According to ML-r²SCAN, CaAu2O4 (I41/a) has an upper limit of the phonon spectrum of 665 cm-1.